Crystal, Space group, Theory, Hole effective mass mh* [m_e]
Mg4Al3InAg4Se12, C222, ML-r2SCAN meta-GGA, 1.40
Cs₂CeMgSe₄, P2/m, ML-r²SCAN+rVV10, 1.37
NbHPo2, R3m, ML-r²SCAN+rVV10, 0.71
Ca₄ZnSiGe₂O₁₁, P1̄, ML-r2SCAN meta-GGA, 3.6
CaSc₂TiO₆, P2₁/c, ML-r2SCAN meta-GGA, 3.04
Ag₃CrF₆, P4mm, ML-r2SCAN meta-GGA, 7.5
CsK₆PoH₅, C2/c, ML-r²SCAN+rVV10, 4.5
K2Ba4CaV2Ga2O13, P-1, ML-r2SCAN meta-GGA, 19.4
Sr₅CaTe₆, P4̄m2, ML-r²SCAN+rVV10, 0.67
BaAlH₄Cl, C2/m, ML-r2SCAN meta-GGA, 1.64
TlSr₂CoO₅, Cmc2₁, ML-r²SCAN+U, 5.2
γ-copper(II) pyrovanadate, -, ML-r2SCAN meta-GGA, 8.6